Machine-learning estimates, not calculations

1. P6/mmm ZrB2(0001) on P6222 TaGe2(0001): ML-predicted r2SCAN+rVV10 interface separation energy 4.35 J/m²
2. Na(110) with a Zr(101̄1) overlayer: ML-predicted r2SCAN+rVV10 interface separation energy 1.23 J/m²
3. CaP(101̄0) with a monoclinic Ga₂O₃(100) overlayer: ML-predicted r2SCAN+rVV10 interface separation energy 1.11 J/m²
4. NbO(100) with a TaMoN(001) overlayer: ML-predicted r2SCAN+rVV10 interface separation energy 3.65 J/m²